Every entry in this file is a machine-learned estimate of what the listed functional would return, not a calculated or measured result. Some random noise has been added.

Note that the estimated HSE association energy (neutral pair from neutral constituents, energy released on pairing) for a complex of a Na interstitial defect and B on the W site (Naᵢ–B_W) in 2H-Se₂W is 1.4 eV.
Within the estimated r²SCAN approximation, the segregation energy (final minus initial energy as the dopant leaves the semiconductor interior for the best interface site) for a single niobium interstitial at the Si(111) face beneath a layer of V$_{3}$Pd (remark: an idealized interface) takes the value -2.8 eV.
Our estimated HSE estimate of the pairing energy for neutral defects (positive = bound) for Se on O's site next to interstitial Zr in theta-Al2O3 (C2/m) is -1.38 eV.
Note that the estimated HSE E$_{b}$ (energy released on pairing) for neutral pair from neutral constituents for La on Al's site next to Sb on Al's site in zinc-blende AlAs (F-43m) is 0.3 eV.
For a complex of one vacancy and three Zn on adjoining lattice sites in Si after capturing the niobium interstitial (remark: all defects neutral), estimated HSE gives the stepwise interstitial binding energy as 2.12 eV.
We consider sulfur at an interstitial site held at a dopant-vacancy complex of composition SiV in Ge, for which the estimated HSE trap binding energy (last interstitial only, all species neutral, positive if trapped) is 3.4 eV.
We consider Pd(111) in contact with polar orthorhombic hafnia-structured HfO$_{2}$(210) across an interface containing hydrogen impurities at 1.1e15 cm⁻² (remark: not checked against measurements), for which the estimated r²SCAN relaxed work of separation is 0.48 J m⁻².
For B on Ge's site next to Nb on Ge's site in zinc-blende SiGe (F-43m, an ordered alloy), the pairing energy for neutral pair from neutral constituents (energy cost of separating the pair) at the estimated HSE level of theory is about 1.17 eV.
The estimated r²SCAN prediction for the best-site segregation energy (interface minus semiconductor interior) of indium occupying one Si site at the interface between Ni$_{3}$Ge and Si(100) (remark: an idealized interface) is -1.2 eV.
We consider magnesium on the Ge sublattice at the interface of WSi$_{2}$ on Ge(100) (remark: an idealized interface), for which the estimated r²SCAN energy of segregation (dopant at the optimal interface site minus dopant in the semiconductor) is -1.7 eV.
